Rough figures, taken from calculations and perturbed at random.

Going by approximate r2SCAN with hybrid band edges, the valence band discontinuity (hole barrier) for amorphous Si0.6Sc0.4O1.8 on Si3Ge (remark: a learned potential made the glass; this method failed its lab check) should be 4.13 eV.
The transfer energy from bulk Si to bulk Si$_{0.5}$Ge$_{0.5}$ for a substitutional P impurity (Ge or Si site) at the Si$_{0.5}$Ge$_{0.5}$-on-Si(111) interface (areal density 1.95 × 10¹⁴ cm⁻²) (remark: the alloy is an ordered stand-in), according to approximate hybrid DFT (HSE06), is about 0.1 eV.
Property: E$_b$ for neutral pair from neutral constituents (positive means attraction); system: Be on Si's site next to interstitial O in 4H-SiC (P63mc) (remark: Be_Si–O_i can rearrange into a lower defect); approximate hybrid DFT (HSE06) value: 2.68 eV.
Property: E$_b$ for neutral pair from neutral constituents (positive means attraction); system: a chlorine–chlorine defect pair (Cl$_\text{O}$–Cl$_\text{O}$) in β-gallia (No. 12); approximate hybrid DFT (HSE06) value: about 0.04 eV.
Note that the approximate DFT (r2SCAN) impurity energy at the interface relative to the Ge interior for the Ge/Si(001) heterojunction with F incorporated interstitially at the interface (areal density 0.84 × 10¹⁴ cm⁻²) is -0.1 eV.
The value we adopt for the approximate DFT (r2SCAN) ΔE relative to the closest pair (lowest found, q = -1, d = 3.74 Å) of a calcium–phosphorus defect pair (Ca$_\text{Ga}$–P$_\text{N}$) in alpha-gallium mononitride (remark: Ca_Ga–P_N can rearrange into a lower defect) is -0.7 eV.
Checked the approximate DFT (r2SCAN) grain boundary segregation energy for the lowest-energy site for rhenium in ruthenium at 800 K and got about 0.1 eV.
What does approximate hybrid DFT (HSE06) give for the impurity energy at the interface relative to the Si interior of the Si/Si$_{0.75}$Ge$_{0.25}$(001) heterostructure with N replacing an interfacial Ge or Si atom (areal density 1.66 × 10¹⁴ cm⁻²) (remark: another sort of site lies lower; the alloy is an ordered stand-in; a nearly equal site gives another shift)? -0.16 eV.
For a nitrogen–vacancy defect pair (N$_\text{O}$–V$_\text{Al}$) in α-aluminium oxide (remark: N_O–v_Al(+2) can rearrange into a lower defect; N_O–v_Al(+1) can rearrange into a lower defect; N_O–v_Al can rearrange into a lower defect), the (+/2+) CTL above the VBM expected from approximate hybrid DFT (HSE06) is 2.1 eV.
We report the approximate DFT (r2SCAN) E$_b$ for F$_\text{O}^{+}$ + V$_\text{O}^{2+}$ -> (F$_\text{O}$-V$_\text{O}$)$^{3+}$ (positive means attraction) for a fluorine–vacancy defect pair (F$_\text{O}$–V$_\text{O}$) in α-tin(II) oxide (No. 129) as about -0.07 eV.
This section concerns a tin–nitrogen defect pair (Sn$_\text{Si}$–N$_\text{i}$) in elemental silicon-I, whose E$_b$ for neutral pair from neutral constituents (positive means attraction) in approximate hybrid DFT (HSE06) is 0.83 eV.
In this work, the VBO (bottom layer relative to the top layer) for the 2D heterostructure In2Se3-tet/MoSeTe (remark: this method failed a lab check: barrier for holes) at the approximate r2SCAN+rVV10 with HSE06 band edges level is about 0.41 eV.
For a carbon–fluorine defect pair (C$_\text{O}$–F$_\text{O}$) in hafnium dioxide (No. 29), approximate PBE0 gives the (2+/4+) CTL above the VBM as about 3.3 eV.
